A machine-learned model estimated all of the following values to approximate the stated functional; they are not calculations or measurements. Some random noise has been added.

This section concerns the Hf(0001)/ZrO2(210) (polar orthorhombic hafnia type) interface with F impurities at 6.9e14 cm⁻² (remark: not checked against measurements), whose interfacial work of separation in ML-estimated r²SCAN is 0.8 J/m².
ML-estimated r²SCAN+rVV10 predicts the relaxed interfacial work of separation for the Ni(111)/rutile-type RuO2(110) stack with 12.8 F atoms per square nanometre between the layers (remark: this method has passed no lab check, and failed one on pairs that react) to be 0.9 J/m².
The entry for the Ag(111)/pseudobrookite-type Ta3N5(110) stack with 1.2e15 B atoms per square centimetre between the layers (remark: this method failed its lab check) records the ML-estimated r²SCAN+rVV10 work of separation (relaxed, with the impurity staying on whichever surface gives the lower energy) as 1.61 J/m².
The ML-estimated r²SCAN prediction for the relaxed separation work (lower of the values for leaving the impurity on the film or on the substrate) of Cr(110) on bixbyite-type Y2O3(110) with S impurities at 1.3e15 cm⁻² where the two meet (remark: not checked against measurements) is 0.30 J/m².
Question: For La(111) deposited over 1.3e15 atoms/cm² of C on rock salt-type HfC(001) (remark: not checked against measurements), what is the relaxed adhesion energy (work per area to split the interface, minimized over which surface keeps the impurity) in ML-estimated r²SCAN? Answer: 1.00 J/m².
